ML estimates for real and hypothetical materials (not first-principles results)

Compound & Symmetry & Theory & Shear modulus [GPa] \\
\hline
Sr$_2$NiGa$_7$ intermetallic & #148 & ML-DFT (r2SCAN) & 32.8 \\
Y$_3$NiCo$_4$ intermetallic & #12 & ML-DFT (r2SCAN) & 32.3 \\
Fr$_3$H(CO$_3$) & #167 & ML-r²SCAN+rVV10 & 7.2 \\
yttrium manganese oxide Y$_2$Mn$_3$O$_9$ & #197 & ML-r²SCAN+U & 84 \\
HgScClO$_6$ & #163 & ML-r²SCAN+rVV10 & 28.0 \\
ScNbV$_2$Pt$_3$C$_2$ & #156 & ML-r²SCAN+rVV10 & 99 \\
SrCa$_2$Cu$_9$ intermetallic & #166 & ML-DFT (r2SCAN) & 32.3 \\
Ca$_4$La$_2$Te$_5$As & #123 & ML-r²SCAN+rVV10 & 30.0 \\
Al2Pd2Ir15 & P-1 & ML-r²SCAN+rVV10 & 166 \\
La$_3$NiGa$_2$ intermetallic & #123 & ML-DFT (r2SCAN) & 23.4 \\
scandium titanium boride Sc$_2$TiB$_6$ & #191 & ML-DFT (r2SCAN) & 228 \\
vanadium platinum carbide V$_3$PtC$_2$ & #1 & ML-DFT (r2SCAN) & 126 \\
Co$_2$HF$_3$ & #12 & ML-r²SCAN+U & 27.8 \\
CuGaTeSe & I212121 & ML-DFT (r2SCAN) & 29.6 \\
hafnium zinc indium carbide Hf$_4$ZnInC$_2$ & #187 & ML-DFT (r2SCAN) & 88 \\
HfNF & #2 & ML-r²SCAN+rVV10 & 70 \\